Estimates, from a fitted model

# ML-estimated elastic constant C44 [GPa]; ML-estimated Debye temperature θ_D [K]; ML-estimated highest optical phonon frequency [THz]; ML-estimated formation enthalpy [eV/atom]; ML-estimated fusion temperature [kelvin]
DyK2CsSb2 = 7.1 146 5.38 -0.76 1148
Co2.9Ni1.1 = 89 467 8.37 -0.04 1648
Hf2SnO5 = 68 373 22.3 -3.16 1865
MgLu2O4 = 80 420 19.9 -3.62 2461
Cs0.95Tl0.05Cl = 6.9 154 3.51 -2.22 887
Mn3S = 66 387 11.4 -0.42 1406
As0.9Sb0.1 = 33.3 257 7.49 -0.01 844
Zr3Sb4 = 52 281 6.92 -0.80 1805
ZrO1.25S0.75 = 68 468 18.0 -3.11 2284
CoAlY = 56 359 9.46 -0.44 1388
Rb3Ho2I9 = 5.6 111 4.68 -1.66 961
ZnCoFe = 75 384 7.99 -0.09 1325
Mg0.33Fe0.67O = 75 577 14.6 -2.00 1828
Ba2LuB2N = 12.1 232 25.8 -0.69 1558
Cu2.9492Al0.8361O0.0727Be0.142 = 71 356 12.6 -0.18 1202
AgH = 23.1 233 31.5 0.19 696